Estimates for ideal, clean interfaces

Fe(110) bonded to wurtzite-structured AlN(101̄0)
functional: ML-predicted r2SCAN+rVV10
remark: this method failed its lab check
work of separation: 2.49 J/m²

film of Pmmn CuTe(001) on P6₃/mmc AgAlO₂(112̄0)
functional: ML-predicted r2SCAN+rVV10
remark: this method failed a lab check: work of separation
work of separation: 0.4 J/m²

P63/mmc Ho(10-10) on P4/mmm NbIr(101)
functional: ML-predicted r2SCAN+rVV10
work of separation: 3.67 J/m²

film of P6₃/mmc NbSe₂(0001) on R3̄m Ba₃V₂O₈(0001)
functional: ML-predicted r2SCAN+rVV10
remark: this method failed a lab check: work of separation
work of separation: 0.39 J/m²

film of P4mm PbTiO₃(100) on F4̄3m BeTe(110)
functional: ML-predicted r2SCAN+rVV10
work of separation: 0.63 J/m²

film of Pm3̄m SrMg(110) on P4/mbm V₃B₂(201)
functional: ML-predicted r2SCAN+rVV10
work of separation: 2.38 J/m²

film of Pmmm KAuO₂(001) on R3̄m RbTmO₂(0001)
functional: ML-predicted r2SCAN+rVV10
work of separation: 0.71 J/m²

R-3m MoB2(01-12) on P63/mmc Ru(0001)
functional: ML-predicted r2SCAN+rVV10
work of separation: 4.15 J/m²

film of P6̄m2 WC(112̄0) on Im3̄m Mo(110)
functional: ML-predicted r2SCAN+rVV10
work of separation: 5.44 J/m²

film of P3̄m1 Li₂CeN₂(0001) on C222₁ Y₃TaO₇(110)
functional: ML-predicted r2SCAN+rVV10
work of separation: 1.22 J/m²

film of P6₃/mmc Sm(0001) on Pmn2₁ WTe₂(001)
functional: ML-predicted r2SCAN+rVV10
work of separation: 1.75 J/m²

film of P4/mbm Nb₃B₂(100) on F4̄3m ZrCoBi(110)
functional: ML-predicted r2SCAN+rVV10
remark: this method failed a lab check: work of separation
work of separation: 3.57 J/m²

Pnma PtSi(101) on P63/mmc Tc(10-10)
functional: ML-predicted r2SCAN+rVV10
work of separation: 3.78 J/m²

film of Cmc2₁ Sr₂Nb₂O₇(010) on Fm3̄m HgF₂(100)
functional: ML-predicted r2SCAN+rVV10
work of separation: 0.94 J/m²

film of Fm3̄m Rh(111) on P6̄m2 ZrTe(101̄0)
functional: ML-predicted r2SCAN+rVV10
work of separation: 1.92 J/m²

film of Fd3̄m Mg₂GeO₄(110) on F4̄3m AlAs(110)
functional: ML-predicted r2SCAN+rVV10
work of separation: 2.27 J/m²

Fm-3m Cs2TeCl6(110) on I-42d CuAlTe2(110)
functional: ML-predicted r2SCAN+rVV10
work of separation: 0.41 J/m²

film of Pa3̄ ZnSe₂(110) on R3̄m B₆As(101̄1)
functional: ML-predicted r2SCAN+rVV10
work of separation: 2.17 J/m²

film of Fm3̄m HfB₁₂(110) on Fm3̄m YB₁₂(110)
functional: ML-predicted r2SCAN+rVV10
work of separation: 6.36 J/m²

film of P6₃/mmc Ru(0001) on I4/mcm Hf₂Si(211)
functional: ML-predicted r2SCAN+rVV10
work of separation: 4.8 J/m²

film of P3̄1c Ti₃O(101̄0) on P4/mbm Hf₃Si₂(100)
functional: ML-predicted r2SCAN+rVV10
work of separation: 3.4 J/m²

film of F4̄3m CdSe(100) on Pm3̄m RbMnF₃(100)
functional: ML-predicted r2SCAN+rVV10
work of separation: 0.72 J/m²

film of P4/mmm PdHg(101) on P6₂22 NbGe₂(101̄0)
functional: ML-predicted r2SCAN+rVV10
work of separation: 2.26 J/m²

Co(0001) bonded to α-MoB-structured MoB(112)
functional: ML-predicted r2SCAN+rVV10
remark: this method has passed no lab check, and failed one on pairs that react
work of separation: 4.24 J/m²

film of P6₃/mmc NiSb(101̄1) on P6₃mc ZnS(101̄0) [4H polytype]
functional: ML-predicted r2SCAN+rVV10
remark: this method failed a lab check: work of separation
work of separation: 1.36 J/m²

film of Fd3̄m Mg₂GeO₄(110) on Pna2₁ BiInO₃(010)
functional: ML-predicted r2SCAN+rVV10
work of separation: 2.47 J/m²

film of P4₂/mnm IrO₂(110) on F4̄3m TmNiSb(110)
functional: ML-predicted r2SCAN+rVV10
remark: this method failed a lab check: work of separation
work of separation: 2.94 J/m²

film of I4/mmm WSi₂(001) on P3̄m1 Ag₂F(101̄0)
functional: ML-predicted r2SCAN+rVV10
work of separation: 2.36 J/m²

I4/mmm Pt2Si(101) on Pmmm KAuO2(001)
functional: ML-predicted r2SCAN+rVV10
remark: this method failed a lab check: work of separation
work of separation: 0.49 J/m²

CuAu(101) bonded to TiO₂(101) (rutile type)
functional: ML-predicted r2SCAN+rVV10
remark: this method failed a lab check: a work of adhesion's change between two substrates
work of separation: 0.81 J/m²

film of Pm3̄m ScAl₃(110) on I4̄2m V₃S(110)
functional: ML-predicted r2SCAN+rVV10
work of separation: 2.52 J/m²

film of Cmcm La₃TaO₇(001) on Fm3̄m RbF(100)
functional: ML-predicted r2SCAN+rVV10
work of separation: 0.54 J/m²